ML-r2SCAN+rVV10 gives Mn₁₅H₂₂O (#4) a hole mass of 7.5 m0.

ML-r2SCAN+U predicts that PdBi₂Fe₂EuRbO₉ (#63) has a hole mass of 2.76 m0.

ML-r2SCAN+rVV10 predicts that N₁₄H₈O₃ (#15) has a hole mass of 11.7 m0.

ML-r2SCAN+U gives Zn₂GeF₆ (#14) a hole mass of 2.96 m0.

ML-r2SCAN+rVV10 predicts that C14H15BrO2 (P21) has a hole mass of 9.3 m0.

ML-r²SCAN gives ScFrF₄ (#63) a hole mass of 7.1 m0.

ML-r2SCAN+U gives cubic IrNiSr₂O₆ a hole mass of 2.48 m0.

ML-r2SCAN+U predicts that SnCuAg₂F₈ (#10) has a hole mass of 8.7 m0.

ML-r²SCAN predicts that Ta₄TiCd₃O₁₅ (#158) has a hole mass of 3.6 m0.

ML-r2SCAN+rVV10 predicts that MnHCl3 (Pnma) has a hole mass of 4.8 m0.

ML-r2SCAN+rVV10 predicts that Th₂CeCa₃N₆ (#12) has a hole mass of 1.41 m0.

ML-r2SCAN+U predicts that Ba₆OF₁₁ (#38) has a hole mass of 21.6 m0.

ML-r2SCAN+rVV10 gives NiH₂₆C₂₉Cl₂O₈ (#5) a hole mass of 12.1 m0.

ML-r2SCAN+rVV10 predicts that Ta₃In₂Cl₉ (#12) has a hole mass of 1.85 m0.

ML-r²SCAN predicts that Tl₂SiH₅F (#107) has a hole mass of 0.65 m0.

ML-r²SCAN gives NaPuMoO₈S (#82) a hole mass of 28.7 m0.